Surrogate-model predictions

Ta$_{2}$C (10$\bar{1}$0) with a Ru$_{2}$B$_{3}$ (10$\bar{1}$1) overlayer by ML-predicted r²SCAN+rVV10 => work of interfacial separation 6.09 J/m²